Machine-learning estimates, not calculations

Compound  Method  Remark  Work of separation [J/m²]
film of Fm-3m Au(111) on Pnma GdGaO3(100)  ML-predicted r²SCAN+rVV10  this method failed a lab check: work of separation  1